# Machine-learning estimates for possibly hypothetical materials (not calculations)

amorphous Te80P20 oxide; ML-r2SCAN+rVV10 (remark: a learned potential made the glass); formation energy relative to the pure elements: -1.3 eV atom⁻¹
As₀.₅₁Te₀.₂₅Se₀.₂₄ glass; ML-r2SCAN+rVV10 (remark: a learned potential made the glass); formation energy relative to the pure elements: 0.1 eV atom⁻¹
Se₀.₄₆Nb₀.₃₄As₀.₂ glass; ML-r2SCAN+rVV10 (remark: a learned potential made the glass); formation energy relative to the pure elements: -0.6 eV atom⁻¹
Fe₀.₈Ir₀.₀₇P₀.₀₇B₀.₀₆ glass; ML-DFT-r2SCAN (remark: a learned potential made the glass); formation energy relative to the pure elements: 0.0 eV atom⁻¹
amorphous Fe46B49Ga5; ML-DFT-r2SCAN (remark: a learned potential made the glass); formation energy relative to the pure elements: 0.0 eV atom⁻¹
Te₀.₈₉Zn₀.₁₁ glass; ML-r2SCAN+rVV10 (remark: a learned potential made the glass); formation energy relative to the pure elements: 0.0 eV atom⁻¹
Co₀.₇₆Fe₀.₁₄Sc₀.₀₆B₀.₀₄ glass; ML-DFT-r2SCAN (remark: a learned potential made the glass); formation energy relative to the pure elements: 0.0 eV atom⁻¹
titanium barium strontium oxynitride glass (Ti₀.₅₁Ba₀.₃₁Sr₀.₁₈O₀.₆₀₄N₀.₆₀₄); ML-r2SCAN+rVV10 (remark: a learned potential made the glass); formation energy relative to the pure elements: -2.3 eV atom⁻¹
In₀.₇₇Ti₀.₂₃Ox glass; ML-r2SCAN+rVV10 (remark: a learned potential made the glass); formation energy relative to the pure elements: -2.2 eV atom⁻¹
amorphous Ge6Te63Se31; ML-r2SCAN+rVV10 (remark: a learned potential made the glass); formation energy relative to the pure elements: 0.1 eV atom⁻¹
amorphous Al77Mn18Pb5 oxide; ML-r2SCAN+rVV10 (remark: a learned potential made the glass); formation energy relative to the pure elements: -2.9 eV atom⁻¹
aluminum zirconium oxynitride glass (Al₀.₅₅Zr₀.₄₅O₁.₄₀₉N₀.₂₁₁); ML-r2SCAN+rVV10 (remark: a learned potential made the glass); formation energy relative to the pure elements: -3.1 eV atom⁻¹
amorphous Ge29S43Se28; ML-r2SCAN+rVV10 (remark: a learned potential made the glass); formation energy relative to the pure elements: -0.2 eV atom⁻¹
Se₀.₃₈As₀.₃₁Sc₀.₃₁ glass; ML-r2SCAN+rVV10 (remark: a learned potential made the glass); formation energy relative to the pure elements: -1.1 eV atom⁻¹
Ge₀.₇₃B₀.₁₃Ni₀.₁₁Zr₀.₀₃ glass; ML-DFT-r2SCAN (remark: a learned potential made the glass); formation energy relative to the pure elements: 0.2 eV atom⁻¹
Sb₀.₆₅S₀.₂₂P₀.₁₃ glass; ML-r2SCAN+rVV10 (remark: a learned potential made the glass); formation energy relative to the pure elements: 0.0 eV atom⁻¹